Estimates for ideal, clean interfaces

ML-r2SCAN+rVV10 predicts that I4/mmm HfH2(101) on Fm-3m Cu(110) has a work of separation of 2.6 J/m². ML-r2SCAN+rVV10 gives a P6$_{3}$/mmc CuS(0001)/P6$_{3}$/mmc Tl(10$\bar{1}$0) junction a work of separation of 1.1 J/m². ML-r2SCAN+rVV10 predicts that Ce(001) in contact with aluminium diboride-type YB$_{2}$(10$\bar{1}$1) (remark: this method has passed no lab check, and failed one on pairs that react) has a work of separation of 2.5 J/m². ML-r2SCAN+rVV10 predicts that a P4/nmm ZrSiSe(001)/R$\bar{3}$m RbLuS$_{2}$(10$\bar{1}$4) junction (remark: this method failed a lab check: work of separation) has a work of separation of 0.4 J/m².